Machine-learning estimates, not calculations

4H-SiC, Ge on Si's site next to interstitial Co
functional: estimated HSE06
remark: shallow levels aren't counted
0/-1 level, VBM-referenced: 3.04 eV